These calculated values have been blurred a little, so none is exact

At the approximate HSE06 level, the first-neighbour pair formed by As occupying one Ge site and one N atom in place of a host Ge atom in diamond-cubic Ge shows a binding energy (positive if they attract) (between neutral defects) of 1.49 eV.

According to approximate HSE06, a complex of O on the N sublattice and Al substituting for B at nearest-neighbour separation in bulk hexagonal BN (remark: some electrons of Al_B(-2) may be the host's own) has a binding energy for E_F pinned at the conduction band's bottom of 2.5 eV.

At the approximate HSE06 level, phosphorus at a carbon site paired with silicon in place of one carbon atom in 4H-SiC shows a binding energy of the neutral pair of 0.89 eV.

At the approximate HSE06 level, Ga on Ti's site next to Mg on Ti's site in rutile TiO2 (remark: sensitive to the host's soft mode; Ga_Ti–Mg_Ti(0) may not be converged) shows a binding energy (positive if they attract) (Ga_Ti(0) + Mg_Ti(0) → Ga_Ti–Mg_Ti(0)) of 0.74 eV.

At the approximate HSE06 level, Zn on the Al sublattice as a nearest neighbour of the Zr-on-Al substitution in wurtzite AlN shows a binding energy (attraction positive) for Zn_Al(0) + Zr_Al(+1) → Zn_Al–Zr_Al(+1) of 0.57 eV.

According to approximate HSE06, one Al atom in place of a host Si atom paired with C on the O sublattice at nearest-neighbour distance in α-quartz SiO2 (P3221) (remark: Al_Si–C_O(0) has rearranged away from the named sites) has a fixed-charge binding energy (q = 0) of 2.11 eV.

According to approximate HSE06, a nearest-neighbor pair of a vacancy on the Cu site and a Zn atom occupying a Cu site in cuprite Cu2O (remark: the host may rearrange around v_Cu(0)) has a neutral-state association energy of 2.86 eV.

At the approximate HSE06 level, Hf occupying one Ga site immediately neighbouring Mg occupying one Ga site in β-Ga2O3 (C2/m) shows a binding energy for E_F pinned at the host's own trapped hole's level of 0.53 eV.